Estimates for ideal, clean interfaces

According to ML-estimated r2SCAN+rVV10, K₃P(0001) covered by Co₃O₄(111) has a work of separation of 1.86 J/m².